Neural-network predictions for possibly hypothetical materials (not first-principles results).

crystal	space group	system	functional	remark	result
kesterite silver zinc tin sulfide	-	Ni on the S site, in the growth limit that most favours this defect	ML-r2SCAN with HSE06 band edges	further charges may be stable	ΔH$_f$ (E$_F$ = E$_{VBM}$ + E$_g$/2) 2.16 eV
Rb2AgNbSe4	Fddd	interstitial H	an ML model of the study of a defect (r2SCAN+rVV10, against HSE06's band edges)	further charges may be stable	defect formation energy (DFE) with E$_F$ at the center of the band gap, under defect-favoring growth conditions 1.93 eV